Estimates, from a fitted model

# ML-estimated fusion temperature [K]; ML-estimated thermal conductivity κ [W/(m K)]; ML-estimated Debye temperature Θ_D [K]; ML-estimated bulk modulus [GPa]; ML-estimated atomic volume [Å^3]
Sm26Ru8Sn9 | 1323 1.18 197 61 26.9
In<sub>2</sub>Sc | 1338 22.1 251 70 22.6
ScLaRb<sub>3</sub>Br<sub>9</sub> | 957 0.51 145 15.3 35.2
PtCa | 1833 92 230 85 21.4